Y5Sc4Al4 [I4/m, No. 87] was studied in ML-HSE06, where its estimated band gap equals 0.00 eV. Within ML-HSE06, Ba5AlVCrO12 [Pc, No. 7] is found to have an estimated band gap of 2.85 eV. Within ML-HSE06, EuBrF2 [Cmcm] is found to have an estimated band gap of 1.22 eV. NbCl5 (niobium(V) chloride) [C2/c, No. 15] was studied in ML-HSE06, where its estimated band gap equals 3.25 eV.